Predictions of a model fitted to DFT for possibly hypothetical materials (not calculations).

We ran ML-r2SCAN+rVV10 on RbZnBr3 (Pnma) (at 300 K) and found that its coherences' conductivity κ_C as a percentage of total lattice thermal conductivity is 33. When GaS (R-3m) (at 300 K) is calculated with ML-r2SCAN+rVV10, the coherences' conductivity κ_C as a percentage of total lattice thermal conductivity is 0. We ran ML-r2SCAN+rVV10 on triclinic As2Se2S (P-1, #2) (T = 300 K) and found that its coherences' conductivity κ_C as a percentage of total lattice thermal conductivity is 9. We ran ML-DFT-r2SCAN on Nd3MnInSe7 (P63) (at 300 K) and found that its coherences' conductivity κ_C as a percentage of total lattice thermal conductivity is 22. We ran ML-DFT-r2SCAN on orthorhombic Sc2OS2 (Cmc21, #36) (T = 300 K) and found that its coherences' conductivity κ_C as a percentage of total lattice thermal conductivity is 7. We ran ML-r2SCAN+rVV10 on Rb2Er2TlBr3Cl6 (R-3c) (at 300 K) and found that its coherences' conductivity κ_C as a percentage of total lattice thermal conductivity is 41. When Mg2P2Se6 (I-42d) (at 300 K) is calculated with ML-DFT-r2SCAN, the coherences' conductivity κ_C as a percentage of total lattice thermal conductivity is 4. We ran ML-DFT-r2SCAN on Cu4HgZnSn2O8 (C2) (at 300 K) and found that its coherences' conductivity κ_C as a percentage of total lattice thermal conductivity is 7.